Task: estimate the ML-HSE06 result for the (010) Cs2Zn3S4 surface (Ibam, orthorhombic) (from the bulk band edges).
Answer: ionization energy 5.25 eV

Task: estimate the ML-HSE06 result for the (312) ordered ZrSe0.5S1.5 surface (C2/m, monoclinic) (from the bulk band edges).
Answer: ionization energy 6.48 eV

Q: What does ML-HSE06 give for the (1-10) surface of Rb2KGaO(O2)2 (P-1) (from the bulk band edges)?
A: The ionization energy is 4.28 eV.

Q: What does ML-r2SCAN give for the (110) ordered Ba2SrMo0.4W0.6O6 surface (C2/c, monoclinic) (from the bulk band edges)?
A: The ionization energy is 4.11 eV.